A fitted model's guesses:

When F_i in ordered Hg0.25Cd0.75S [#215] is calculated with an ML model of the study of a defect (r²SCAN+rVV10, against HSE06's band edges) (remark: further charges may be stable), the mid-gap defect formation energy in the most favourable chemical-potential limit is 1.03 eV.
We ran ML-r²SCAN+rVV10 on the (10-11) surface of CaLaRh [P3m1] and found that its E_surf is 0.70 J/m².
When a-SiYOx (Si:Y = 70:30) is calculated with ML-HSE06 (remark: a learned potential made the glass), the estimated band gap (tail states included) is 5.84 eV.
When a-Sn–Si–Te (11 at.% Sn, 57 at.% Si and 32 at.% Te) is calculated with ML-r²SCAN+rVV10 (remark: a learned potential made the glass), the Young's modulus (Y) is 45.6 GPa.
We ran ML-r²SCAN and r²SCAN+rVV10 on Al4SnSb2Te [#121] and found that its ε∞ is 10.4.
When a Pb2CdTeO6(100) slab [#14] (from the bulk band edges) is calculated with ML-HSE06, the ionization energy is 6.24 eV.
When a-TaTeOx (Ta:Te = 77:23) is calculated with ML-r²SCAN+rVV10 (remark: a learned potential made the glass), the Young's modulus (Y) is 80 GPa.
We ran ML-r2SCAN on CuMg2BS4 [I-4] (remark: without LO-TO splitting) and found that its highest-frequency Γ mode without LO–TO splitting is 570 cm⁻¹.
We ran ML-r2SCAN on Al at infinite dilution in Ir [#225] and found that its solution enthalpy referenced to the pure solute element is -1.69 eV.
When monolayer WS2 on TiN(100) is calculated with ML-r²SCAN+rVV10 with HSE06 band edges (remark: this method failed a lab check), the Ec − EF at the interface is 0.12 eV.
When the (103) surface of Y3Pd4P4 [Immm] is calculated with ML-r2SCAN, the work function is 3.88 eV.
When amorphous S65Te35 oxide is calculated with ML-r²SCAN+rVV10 (remark: a learned potential made the glass), the Young's modulus (Y) is 46.4 GPa.
We ran ML-r²SCAN+rVV10 on amorphous boron aluminum lanthanum yttrium oxide (Al/(B+Al+La+Y) = 0.18, La/(B+Al+La+Y) = 0.18, Y/(B+Al+La+Y) = 0.11) (remark: a learned potential made the glass) and found that its Young's modulus (Y) is 75 GPa.
When the interface between NiSb and 4H-SiC(0001) is calculated with ML-r²SCAN with HSE06 band edges (remark: this method failed a lab check), the Ec − EF at the interface is 1.23 eV.
We ran ML-r2SCAN on Ca8Ag2Hf [#12] and found that its estimated energy band gap is 0.00 eV.
We ran ML-r²SCAN+rVV10 on HgGa2Se3 [P63/m] and found that its κL (avg., isotopically pure, 300 K, r2SCAN-BTE) is 1.55 W m⁻¹ K⁻¹.